Machine-learning estimates, not calculations

Crystal	Symmetry	Case	Theory	Remark	Result
zinc-blende GaAs	-	Ga on As's site next to Mo on Ga's site	ML-estimated HSE06	shallow levels aren't counted	ε(0/-1) referenced to the valence band edge 0.81 eV
zinc-blende CdTe	F-43m	substitutional Ga on the Cd site and the Li interstitial side by side	ML-predicted HSE06	-	binding energy (positive if they attract) (between neutral defects) -0.32 eV
HfSiO4	I41/amd	complex of F substituting for O and Zn substituting for Si	ML-predicted HSE06	shallow levels aren't counted	+2/+1 level relative to the VBM 0.16 eV
B1 MgO	-	single Cu atom replacing Mg adjacent to substitutional F on the O site	estimated HSE06	-	stabilization energy of the pair in Cu_Mg(+1) + F_O(+1) → Cu_Mg–F_O(+2) -0.34 eV
Al2O3	-	mobile interstitial C in charge state +4, θ-phase	ML-r2SCAN	-	migration energy 1.69 eV
4H-SiC	-	Ti_C-N_i pair	surrogate HSE06	-	defect-pair binding energy for Ti_C(0) + N_i(+1) → Ti_C–N_i(+1) 1.3 eV
WS2	P63/mmc	+1 state of In_i, bulk 2H	ML-HSE06	-	migration barrier 1.41 eV
HfO2	Pca21	Al_Hf-Cu_Hf complex	surrogate HSE06	-	energy gain upon Al_Hf(-1) + Cu_Hf(0) → Al_Hf–Cu_Hf(-1) 1.08 eV
α-quartz SiO2	-	complex of an extra Li atom between lattice sites and Li at an interstitial site at nearest-neighbour separation	estimated HSE06	shallow levels aren't counted	energy of the +2/0 transition below the conduction band bottom 2.81 eV
rutile (TiO2)	-	Na on Ti's site next to Nb on Ti's site	ML-predicted HSE06	-	energy gain upon Na_Ti(-1) + Nb_Ti(+1) → Na_Ti–Nb_Ti(0) 0.13 eV
CuAu-I ordered InGaAs2	P-4m2	vacancy on the In site beside Ca substituting for Ga, an ordered alloy	ML-HSE06	shallow levels aren't counted	energy of the -1/-2 transition above the valence band top 0.51 eV
diamond	-	extra H atom between lattice sites and Br occupying one C site on neighbouring sites	ML-predicted HSE06	shallow levels aren't counted	(+2/+1) level measured from the valence band maximum 2.08 eV
hexagonal La2O3	-	substitutional C on the La sublattice paired with a K atom at an interstitial site	ML-HSE06	-	binding energy (positive if they attract) (between neutral defects) 2.8 eV
m-ZrO2	-	Hf-on-Zr substitution next to substitutional Si on the O site	ML-predicted HSE06	-	binding energy associated with Hf_Zr(0) + Si_O(-2) → Hf_Zr–Si_O(-2) 0.02 eV
zinc-blende AlAs	F-43m	bromine in place of one arsenic atom paired with titanium on the aluminum site	ML-predicted HSE06	shallow levels aren't counted	+1/0 level relative to the VBM 1.75 eV
wurtzite GaN	P63mc	C on N's site next to La on Ga's site	ML-HSE06	shallow levels aren't counted	thermodynamic +5/+3 level above the valence band 0.23 eV